Approximate values from a learned model:

Sc6AgSn (space group C2/m); ML-r2SCAN; plasma frequency ωp: 1.78 eV
Na4Lu3InCl16 (space group Pbcn); ML-r²SCAN+rVV10; shear modulus μ: 10.1 GPa